Machine-learning estimates, not calculations

## tetragonal FePd(001)/TiO₂(112) (I4₁/amd) interface
ML-r2SCAN+rVV10 results
remark: this method failed a lab check: work of separation
work of separation: 1.75 J/m^2

## Pt(111) on N-ended Ta2N(0001) (ε-Fe2N structure)
ML-r2SCAN+rVV10 results
remark: this method has passed no lab check, and failed one on pairs that react
work of separation: 2.52 J/m^2

## P-6m2 TaN(10-11) on R-3m Ca2AsI(0001)
ML-r2SCAN+rVV10 results
remark: this method failed a lab check: work of separation
work of separation: 0.55 J/m^2

## rock-salt ErAs(100)/orthorhombic CaZrO₃(010) interface
ML-r2SCAN+rVV10 results
remark: this method failed a lab check: work of separation
work of separation: 1.76 J/m^2

## rhombohedral Sb(0001)/tetragonal ZrH₂(101) interface
ML-r2SCAN+rVV10 results
work of separation: 0.81 J/m^2

## cubic SnF₃(100)/cubic NaBr(110) interface
ML-r2SCAN+rVV10 results
work of separation: 0.47 J/m^2

## Im-3m Nb(110) on Pm-3m BaZrO3(110)
ML-r2SCAN+rVV10 results
remark: this method failed a lab check: work of separation
work of separation: 1.87 J/m^2

## hcp Er(0001)/orthorhombic PtSi(100) interface
ML-r2SCAN+rVV10 results
work of separation: 4.07 J/m^2